Machine-learning estimates, not calculations

crystal & symmetry & case & theory & migration barrier [eV] \\
\hline
4H-SiC & P6₃mc & diffusion of the In_{Si}-V_{Si} complex, charge state -2 & ML-estimated r2SCAN & 3.62 \\